Estimates, from a fitted model

Columns: ML-estimated volume per atom [Å³]; ML-estimated point of fusion [K]; ML-estimated enthalpy of formation [eV atom⁻¹]
CrSbMoO6: 13.0 1273 -1.93
intermetallic Zr₃Rh₅: 16.2 1872 -0.82
intermetallic CaInAg₂: 21 1083 -0.35
cesium niobium bromide Cs₃Nb₂Br₉: 34 955 -1.60
cobalt aluminum oxide Co₁.₇₅Al₁.₂₅O₄: 9.5 2183 -2.29
Pb4SBr6: 30 723 -0.88
potassium tin oxide K₂Sn₆O₁₃: 13.8 1867 -1.97
Li2Hg2H4NF7: 11.3 579 -1.70
CsSr₄B₃O₉: 14.9 1625 -3.03
holmium copper germanide Ho₂Cu₂Ge: 19.3 1429 -0.60
CuCs₄Pb₂(AgO₂)₂: 28 907 -1.03
Cs₄NaLiGa₂F₁₂: 17.1 948 -3.11
strontium beryllium scandium nitride SrBe₄Sc₂N₄: 11.2 1981 -1.29
rubidium erbium copper sulfide RbEr₂CuS₄: 23 1573 -1.89
Rb₂V₂H₂O₇: 15.1 715 -2.08
As₂P₂Na₆PbO₁₄: 13.3 1073 -2.12